{"formula": "amorphous Ge16Sb23Sn6Se55", "xc": "ML-r2SCAN meta-GGA", "remark": "a learned potential made the glass", "static dielectric constant": 24.1}